Q: What does ML-DFT-r2SCAN give for a (11-21)-oriented YZr2 surface (space group P6/mmm)?
A: The E_surf is 1.5 J/m2.